ML-r2SCAN+rVV10 with HSE06 band edges predicts that RbTbS2(10-11) [R-3m] on a Ba2TiO4(001) [P21/c] substrate (remark: 4f levels left out) has a band offset VBM(RbTbS2) − VBM(Ba2TiO4) of 0.93 eV.
ML-r2SCAN0 predicts that Nd2O3 [C2/m] has a static dielectric constant of 21.3.
ML-r²SCAN predicts that ZrMgAu4Ge2 [R-3m] has a plasma energy ħω_p of 4.82 eV.
ML-r2SCAN+rVV10 with HSE06 band edges gives Cu3Au(111) on WO3(010) (monoclinic tungsten trioxide structure) an electron Schottky barrier of 0.04 eV.
ML-r2SCAN+rVV10 with HSE06 band edges gives LaMg3(110) [Fm-3m]/Se(10-10) [P3121] (remark: this method failed a lab check) an electron Schottky barrier of 0.97 eV.
ML-r²SCAN predicts that Li2MgHfZrN4 [P3m1] has an ion-clamped dielectric constant (r²SCAN) of 7.09.
ML-r2SCAN+U gives SeAgZrS4 [Imma] (remark: without LO-TO splitting) a highest optical phonon frequency at Γ of 363 cm-1.
ML-r2SCAN with hybrid band edges gives the 4H-SiC/Al0.7Ge0.3ON0.43 interface (remark: a learned potential made the glass; this method failed a lab check) an electron tunneling barrier of 0.21 eV.